orthorhombic BaCu2Se2 (101) on hexagonal MoTe2 (0001) by ML-r²SCAN+rVV10 with HSE06 band edges -> ΔEc (BaCu2Se2 relative to MoTe2) 0.88 eV
Ni5GaSi [P4/mmm, No. 123] by ML-r2SCAN meta-GGA -> interband contribution to ε2 at 1 eV 53.4
P-43m Cu3TaS4(100) on P21/c TaON(111) by ML-r²SCAN+rVV10 -> shortest nearest-neighbor distance across the interface 1.93 Å
Bi3InS6 [R3m] by ML-r²SCAN and r²SCAN+rVV10 -> highest longitudinal-optic (LO) polar mode frequency 290 1/cm